{"formula": "rhombohedral Ba3Ga(BO3)3", "sg": "R-3, rhombohedral", "xc": "ML-r2SCAN shifted to the HSE06 gap", "refractive index at 589 nm for light polarized along c": 1.79}
{"formula": "orthorhombic Mn5TlIn3Br12Cl2", "sg": "Pbam, orthorhombic", "xc": "ML-r2SCAN+U and HSE06", "strongest IR peak position [cm^-1]": 137}
{"formula": "orthorhombic Hf2ZrZnCd", "sg": "Cmcm, orthorhombic", "xc": "ML-r²SCAN", "θ_D [K]": 258}
{"formula": "film of trigonal MgCl2 (0001) on zircon-type CaCrO4 (110), coincidence cell 2", "xc": "ML-r2SCAN+rVV10 with HSE06 band edges", "conduction band discontinuity ΔE_c (positive if higher in MgCl2) [eV]": 3.24}
{"formula": "triclinic Cs3Eu4ErMo8O32", "sg": "P1, triclinic", "xc": "ML-r²SCAN", "remark": "4f moments left out", "magnetic moment [μB/atom]": 0.493}
{"formula": "Hg2SeBrCl", "sg": "C2/m", "xc": "ML-r2SCAN+rVV10", "density of states effective mass for electrons [m₀]": 0.32}
{"formula": "PtAs2", "sg": "C2/c", "case": "at 300 K", "xc": "ML-r²SCAN", "lattice thermal conductivity along the c axis [W/(m K)]": 36}
{"formula": "KInF4", "sg": "C2/c", "xc": "ML-r²SCAN", "predicted lowest direct bandgap [eV]": 5.37}
{"formula": "TiIrAs", "sg": "F-43m", "xc": "ML-r²SCAN", "maximum piezoelectric energy-harvesting figure of merit (FOM) [GPa]": 0.86}
{"formula": "tetragonal Be7Zn2CuB20", "sg": "I-4, tetragonal", "xc": "ML-r²SCAN", "elastic modulus c11 [GPa]": 424}
{"formula": "CsCl-type HoHg (110) on a rhombohedral CdCl2 (0001) substrate", "xc": "ML-r2SCAN+rVV10", "shortest film–substrate distance [Å]": 2.72}
{"formula": "orthorhombic CaCr2O4", "sg": "C2221, orthorhombic", "xc": "ML-r2SCAN+U and HSE06", "ionic dielectric constant": 6.9}
{"formula": "AmOBr", "sg": "P4/nmm", "case": "at 300 K", "xc": "ML-r²SCAN", "lattice contribution to the thermal conductivity with 100 nm grains [W/(m K)]": 3.66}
{"formula": "tetragonal Mn3Rh4Zn", "sg": "P4/mmm, tetragonal", "xc": "ML-r²SCAN", "plasma frequency along the direction where it is lowest [eV]": 3.45}
{"formula": "trigonal KRhCdH6", "sg": "P312, trigonal", "case": "(0001)-oriented surface", "xc": "ML-r²SCAN", "predicted band gap at the surface [eV]": 2.62}
{"formula": "rhombohedral CsIO3", "sg": "R3m, rhombohedral", "xc": "ML-r²SCAN", "elastic modulus c12 [GPa]": 19}
{"formula": "hexagonal LaVB4", "sg": "P6/mmm, hexagonal", "xc": "ML-r²SCAN", "interband ε_2 averaged over 800–2500 nm": 39.5}
{"formula": "GaAs0.3125Sb0.6875/GaSb on In0.625Al0.375As(001)", "xc": "ML-HSE06 + SOC", "predicted energy gap of GaSb [eV]": 0.67}
{"formula": "Mg2Al14NiSb4Pt", "sg": "P4/nmm", "xc": "ML-r²SCAN", "cohesive energy [eV/atom]": 3.54}
{"formula": "orthorhombic PrRh2P", "sg": "Cmcm, orthorhombic", "xc": "ML-r²SCAN", "elastic modulus c13 [GPa]": 121}
{"formula": "AgLiHgSbS4", "sg": "I-4", "xc": "ML-r²SCAN", "cohesive energy with SOC [eV/atom]": 2.78}
{"formula": "rhombohedral Ag3Y3SnTe8", "sg": "R-3m, rhombohedral", "xc": "ML-r2SCAN+rVV10", "average volume per atom [Å³ per atom]": 30.5}
{"formula": "monoclinic Au3P11", "sg": "Cm, monoclinic", "xc": "ML-r²SCAN", "optical polarizability [Å³ per formula unit]": 52.3}
{"formula": "CaSb2O6", "sg": "Pbcm", "case": "at 300 K", "xc": "ML-r²SCAN", "lattice contribution to the thermal conductivity with 100 nm grains [W/(m K)]": 5.9}